{"compound": "thallium(0001) coating on lead fluoride (111)", "method": "ML-r2SCAN+rVV10", "remark": "this method failed a lab check", "work of interfacial separation per unit area [J/m²]": 0.38}